Approximate values from a learned model for known or invented materials (not first-principles results).

When the (100) face of ZnRh2O4 spinel is calculated with ML-RPBE, the adsorption energy of Cl by RPBE is -1.0 eV.

When the (110) face of In2GeTe [#122] is calculated with ML-RPBE, the adsorption energy of H by RPBE is 0.3 eV.

We ran ML-r2SCAN meta-GGA on the (001) face of VPt2Ag [#123] and found that its adsorption energy of O by r2SCAN is 1.8 eV.

When the (20-21) face of CsGaSiO4 [#173] is calculated with ML-r2SCAN meta-GGA, the adsorption energy of OH by r2SCAN is 0.1 eV.

When the (001) face of MnCu4Au5 [#123] is calculated with ML-RPBE, the adsorption energy of OH by RPBE is 0.6 eV.

When the (111) face of LaMnPt2 [#123] is calculated with ML-BEEF-vdW, on RPBE's structures, the adsorption energy of O by BEEF-vdW is -0.9 eV.

When the (111) face of CaGePt [#227] is calculated with ML-RPBE, the adsorption energy of N by RPBE is 0.3 eV.

When the (001) face of SnCu3O4 [#65] is calculated with an ML model of the study of adsorption in HSE06+D4 (starting from r²SCAN+rVV10's structures), the adsorption energy of O by HSE06+D4 is 2.7 eV.

When the (210) surface of RbPbAs [P213] is calculated with an ML model of the study of adsorption in HSE06+D4 (starting from r²SCAN+rVV10's structures), the adsorption energy of O by HSE06+D4 is 0.5 eV.

When the (2-1-11) face of Cu3VO3 [#162] is calculated with ML-RPBE, the adsorption energy of S by RPBE is -0.4 eV.

We ran an ML model of the study of adsorption in HSE06+D4 (starting from r²SCAN's structures) on the (10-11) face of SiO [#189] and found that its adsorption energy of O by HSE06+D4 is -0.6 eV.

When the (103) face of Ti5Cr2O2 [#123] is calculated with an ML model of the study of adsorption in HSE06+D4 (starting from r²SCAN's structures), the adsorption energy of H2O by HSE06+D4 is -1.1 eV.

When the (110) face of Sr2MnWO6 [#225] is calculated with an ML model of the study of adsorption in HSE06 (starting from r²SCAN's structures), the adsorption energy of H by HSE06 is 0.0 eV.

We ran an ML model of the study of adsorption in HSE06 (starting from r²SCAN's structures) on the (111) surface of Y3ScO6 [Ia-3] and found that its adsorption energy of CO by HSE06 is -0.4 eV.

When the (211) face of Mg2Sc2Zn [#127] is calculated with ML-RPBE, the adsorption energy of H by RPBE is -0.8 eV.

We ran ML-RPBE on the (201) face of Er3Al2 [#136] and found that its adsorption energy of O by RPBE is -3.4 eV.

When the (102) face of PrAgTe2 [#14] is calculated with an ML model of the study of adsorption in HSE06 (starting from r²SCAN's structures), the adsorption energy of O by HSE06 is 1.0 eV.

When the (100) face of PrPd3S4 [#223] is calculated with ML-RPBE, the adsorption energy of H by RPBE is 0.0 eV.

When the (11-21) face of SrMg3Pd2 [#191] is calculated with an ML model of the study of adsorption in HSE06 (starting from r²SCAN's structures), the adsorption energy of H by HSE06 is -0.5 eV.

When the (0001) surface of Cs2AuH2 [R-3m] is calculated with an ML model of the study of adsorption in HSE06 (starting from r²SCAN's structures), the adsorption energy of H by HSE06 is 0.0 eV.

When the (100) face of TiFeGe2 [#55] is calculated with an ML model of the study of adsorption in HSE06 (starting from r²SCAN's structures), the adsorption energy of O by HSE06 is -1.5 eV.

We ran ML-r2SCAN meta-GGA on the (111) face of CaIr3 [#221] and found that its adsorption energy of CH3 by r2SCAN is 0.2 eV.

When the (100) face of CoAu [#129] is calculated with ML-RPBE, the adsorption energy of S by RPBE is -1.0 eV.

When the (001) face of MnCr3C3 [#51] is calculated with an ML model of the study of adsorption in HSE06+D4 (starting from r²SCAN's structures), the adsorption energy of H by HSE06+D4 is -0.7 eV.

We ran ML-r2SCAN meta-GGA on the (20-1) face of Zr3GeB [#12] and found that its adsorption energy of NH2 by r2SCAN is -1.9 eV.

We ran ML-RPBE on the (10-11) surface of Mg8Sc5Ti4NbB12C7 [R3m] and found that its adsorption energy of O by RPBE is -2.3 eV.

We ran an ML model of the study of adsorption in HSE06+D4 (starting from r²SCAN's structures) on the (10-11) surface of MgPdBi2 [P3m1] and found that its adsorption energy of Cl by HSE06+D4 is -1.3 eV.

When the (010) face of Mg7Sc3In21Si3 [#65] is calculated with ML-RPBE, the adsorption energy of N by RPBE is 0.1 eV.

We ran ML-r2SCAN meta-GGA on the (001) face of Ti8OIn2 [#12] and found that its adsorption energy of CO by r2SCAN is -3.4 eV.

When the (101) face of TiTaB [#12] is calculated with an ML model of the study of adsorption in HSE06+D4 (starting from r²SCAN's structures), the adsorption energy of O by HSE06+D4 is -3.2 eV.

We ran ML-RPBE on the (11-24) face of Ni6MgGa5 [#191] and found that its adsorption energy of OH by RPBE is -0.6 eV.

When the (201) surface of SmPd5Si [P4/mmm] is calculated with ML-RPBE, the adsorption energy of OOH by RPBE is 2.7 eV.